Surrogate-model predictions

estimated r²SCAN+rVV10 predicts that a Nb3Sn(100) [Pm-3n]/Zn(0001) [P63/mmc] junction has an interfacial work of separation of 2.77 J/m^2.
estimated r²SCAN+rVV10 predicts that a PaAs(100) [Fm-3m]/MgBe2N2(10-11) [P-3m1] junction (remark: this method failed a lab check: work of separation) has an interfacial work of separation of 0.62 J/m^2.
estimated r²SCAN+rVV10 predicts that an YB6(110) [Pm-3m]/SrZrO3(100) [Pm-3m] junction (remark: this method failed a lab check: work of separation) has an interfacial work of separation of 2.03 J/m^2.
estimated r²SCAN+rVV10 predicts that a CuTe(001) [Pmmn]/YSi2(001) [I41/amd] junction has an interfacial work of separation of 0.44 J/m^2.